hexagonal GaLa3S7Sn (space group No. 173) | ML-r2SCAN meta-GGA | elastic modulus (E): 61 GPa